BaPbBr6 (space group Pm) by ML-r2SCAN+rVV10 → density-of-states mass of conduction electrons 0.69 m_e